Estimates, from a fitted model

For each compound: ML-estimated band gap [eV]; ML-estimated bulk modulus K [GPa]; ML-estimated ΔH_f [eV/atom]; ML-estimated thermal conductivity λ [W/(m K)]
Cs1.95Rb0.05Ba3P4O14 = 6.35 36.8 -2.95 1.24
NaEuF₃ = 3.32 53 -3.65 2.29
Zn₀.₅Cd₂.₅P₂ = 0.80 65 -0.23 2.20
SrYNiS₃ = 1.58 64 -1.87 1.74
SbGaC3Cl3O9 = 3.96 17.6 -1.40 2.03
SrGe(PSe₄)₂ = 2.05 26.4 -0.58 0.82
Li₂TeC₂ = 2.45 30.9 -0.23 4.74
BaBiAlS4 = 2.25 30.5 -1.34 0.68
CsH3S2O6 = 6.60 13.9 -1.34 1.16
SrCaO2 = 6.12 101 -3.18 8.2
BaMn₂OSe₂ = 1.96 50 -1.71 1.36
La₁.₆Ga₀.₄Ge₂Se₇ = 1.79 39.0 -1.09 0.79
Ba₂Sm₀.₉₇Tb₀.₀₃InTe₅ = 1.34 32.4 -1.48 0.58
CoZnPd₃O₈ = 1.34 135 -0.85 5.6
LiCd(BO2)3 = 4.74 69 -2.43 2.67
Sm2HfS5 = 1.53 89 -2.15 1.39
Ba₂MnNbS₆ = 1.21 56 -1.67 0.80
Sr₆Ag₈GeTe₅S₇ = 1.62 44.4 -1.07 0.414
As₄SnCd₂Ge = 0.38 65 -0.13 4.08
Sn2AuI7 = 1.61 13.3 -0.38 0.403
Co3Hg3GeTe7 = 0.31 46.7 -0.18 0.73
YbNO₄ = 4.12 76 -1.76 3.28
K₂Zn(GeSe₃)₂ = 2.17 20.3 -0.80 0.83
SrPd₀.₅₃Zr₀.₄₇O₃ (Pm-3m, no. 221) = 2.00 160 -2.64 4.83
Cu₆SbPS₈ = 1.48 76 -0.32 1.77
K₉Tl₄O₃ = 0.77 21.4 -0.77 0.77
Fm-3m Cs2SBr6 = 2.18 13.5 -1.01 0.57
Cs2VAgO4 = 2.86 34.1 -1.96 0.77
KAl0.4Te1.6O6 = 2.32 95 -1.60 3.23
RbGd₂CuSe₃.₉S₀.₁ = 1.63 46.4 -1.70 1.12
Dy₂SiMnO₇ = 2.60 178 -3.27 2.72
Cs₂LiFeCl₆ = 2.37 20.8 -1.85 0.98